Values estimated by a neural network for known or invented materials.

crystal	theory	remark	predicted Tauc bandgap E<sub>g</sub> [eV]
a-Si<sub>22</sub>Te<sub>46</sub>S<sub>32</sub>	ML-r2SCAN with HSE06's shift	a learned potential made the glass; this method failed a lab check	0.92
a-Si<sub>0.74</sub>Mg<sub>0.26</sub>O<sub>0.663</sub>N<sub>0.718</sub>	ML-r2SCAN with HSE06's shift	a learned potential made the glass; this method failed a lab check	5.05
a-Hf<sub>27</sub>Sb<sub>26</sub>Te<sub>11</sub>S<sub>36</sub>	ML-r2SCAN with HSE06's shift	a learned potential made the glass; this method failed a lab check	1.42
amorphous S72P28 oxide	ML-r2SCAN with HSE06's shift	a learned potential made the glass; this method failed a lab check	6.46
amorphous 64.9SiO<sub>2</sub>·30.4Ta<sub>2</sub>O<sub>5</sub>·4.7Lu<sub>2</sub>O<sub>3</sub>	ML-r2SCAN with HSE06's shift	a learned potential made the glass; this method failed a lab check	5.09
amorphous 62.8ZrO<sub>2</sub>·19.1TiO<sub>2</sub>·6.4Sc<sub>2</sub>O<sub>3</sub>·11.7HfO<sub>2</sub>	ML-r2SCAN with HSE06's shift	a learned potential made the glass; this method failed a lab check	4.46
a-Si<sub>0.59</sub>Mg<sub>0.18</sub>Y<sub>0.12</sub>Ba<sub>0.11</sub>O<sub>1.506</sub>N<sub>0.096</sub>	ML-r2SCAN with HSE06's shift	a learned potential made the glass; this method failed a lab check	5.91
amorphous Sb23Ge19Te25Se33	ML-r2SCAN with HSE06's shift	a learned potential made the glass; this method failed a lab check	0.88
amorphous Si13Ge80Ta7	ML-r2SCAN with HSE06's shift	a learned potential made the glass; this method failed a lab check	0.77
amorphous 95P<sub>2</sub>O<sub>5</sub>·5Sc<sub>2</sub>O<sub>3</sub>	ML-r2SCAN with HSE06's shift	a learned potential made the glass; this method failed a lab check	6.99
a-La<sub>0.36</sub>Y<sub>0.33</sub>Si<sub>0.31</sub>O<sub>1.103</sub>N<sub>0.368</sub>	ML-r2SCAN with HSE06's shift	a learned potential made the glass; this method failed a lab check	3.97
a-Al<sub>0.56</sub>Hf<sub>0.29</sub>La<sub>0.15</sub>O<sub>1.279</sub>N<sub>0.244</sub>	ML-r2SCAN with HSE06's shift	a learned potential made the glass; this method failed a lab check	4.60
amorphous 74.1Ta<sub>2</sub>O<sub>5</sub>·21.4ZrO<sub>2</sub>·4.5Al<sub>2</sub>O<sub>3</sub>	ML-r2SCAN with HSE06's shift	a learned potential made the glass; this method failed a lab check	4.70
amorphous 77.3SiO<sub>2</sub>·22.7Nb<sub>2</sub>O<sub>5</sub>	ML-r2SCAN with HSE06's shift	a learned potential made the glass; this method failed a lab check	4.73
amorphous 34Bi<sub>2</sub>O<sub>3</sub>·58.2PbO·7.8Ta<sub>2</sub>O<sub>5</sub>	ML-r2SCAN with HSE06's shift	a learned potential made the glass; this method failed a lab check	3.04
amorphous 34.2Al<sub>2</sub>O<sub>3</sub>·47HfO<sub>2</sub>·18.8ZrO<sub>2</sub>	ML-r2SCAN with HSE06's shift	a learned potential made the glass; this method failed a lab check	5.56